Zr$_2$ON$_2$ (C2/c) was studied in ML-DFT-r2SCAN, where its shear modulus equals 91 GPa.